Approximate values from a learned model for real and hypothetical materials (not first-principles results):

Calculations on Ba3V2O8(01-12) [R-3m] grown on BaZrN2(001) [P4/nmm] with ML-r2SCAN+rVV10 (remark: this method failed a lab check) yield a work of separation of 0.6 J/m².